formula	symmetry	method	remark	result
P63/mmc Lu(0001) on P42/mnm SnO2(100)	-	ML-r2SCAN+rVV10 with HSE06 band edges	this method failed a lab check	electron injection barrier -0.66 eV
InBGeS4	P21/c	ML-HSE	-	predicted VBM–CBM gap 2.47 eV
C5H10N2O5	C2/c	ML-r2SCAN+rVV10	-	predicted VBM–CBM gap 4.93 eV
GaAs/In0.75Al0.25P heterostructure, (110) orientation, at the in-plane lattice constant of AlP0.75Sb0.25	-	ML-HSE06 + spin-orbit coupling	this method failed a lab check	conduction band offset ΔEc (positive if lower in GaAs) 0.12 eV